Estimated by a model fitted to DFT

| Crystal | Space group | System | Theory | Migration barrier [eV] |
|---|---|---|---|---|
| ZnTe | F-43m | W migration by the interstitial mechanism, zinc-blende, charge +2 | ML-predicted DFT (r2SCAN) | 1.08 |